Estimated by a model fitted to DFT

| Crystal | Method | Remark | Work of separation [J/m²] |
|---|---|---|---|
| LaPd3(100) (Pm-3m) on a RbHoSe2(0001) (R-3m) substrate | ML-estimated r2SCAN+rVV10 | this method failed a lab check: work of separation | 0.49 |
| Pnnm PtGe2(010) on Pnma TiB(101) | ML-estimated r2SCAN+rVV10 | - | 3.58 |
| SiTe2(10-10) (P-3m1) on a V3Ge(111) (Pm-3n) substrate | ML-estimated r2SCAN+rVV10 | - | 3.09 |
| Nb(111) (Im-3m) on an Y2BiO2(001) (I4/mmm) substrate | ML-estimated r2SCAN+rVV10 | - | 2.92 |